crystal	symmetry	system	functional	result
FeSrO3	P63/mmc	(0001) slab	ML-RPBE	adsorption energy of H by RPBE -1.34 eV
In6Ru5	Immm	(011) slab	ML-RPBE	adsorption energy of N by RPBE -0.13 eV
Cs2Ag2ZrTe4	C222	(010) surface	an ML model of the study of adsorption in HSE06 (starting from r2SCAN+rVV10's structures)	adsorption energy of O by HSE06 1.64 eV
SnAl4Ni3	I4/mmm	(001) slab	ML-DFT (r2SCAN)	adsorption energy of NH3 by r2SCAN -0.48 eV
Dy4As3S	I4/mmm	(116) slab	an ML model of the study of adsorption in HSE06+D4 (starting from r2SCAN's structures)	adsorption energy of O by HSE06+D4 -0.21 eV
Ta2Ni2AgNaO8	I-4c2	(001) slab	ML-RPBE	adsorption energy of CH3 by RPBE 1.08 eV
Nb2V6MoRu10W	P3m1	(01-13) surface	ML-RPBE	adsorption energy of O by RPBE -1.79 eV
Rh2ScSi2	I4/mmm	(103) slab	an ML model of the study of adsorption in HSE06 (starting from r2SCAN's structures)	adsorption energy of N by HSE06 -0.95 eV
Hf4NbB5	I4/m	(310) surface	ML-RPBE	adsorption energy of O by RPBE -2.72 eV
Sn2Fe4B	I4/mcm	(001) slab	ML-RPBE	adsorption energy of OH by RPBE 0.12 eV
Al4Cu	Cm	(11-1) slab	ML-RPBE	adsorption energy of C by RPBE 2.57 eV
In2Ag2Ge	P-3m1	(01-11) slab	ML-RPBE	adsorption energy of H by RPBE 0.40 eV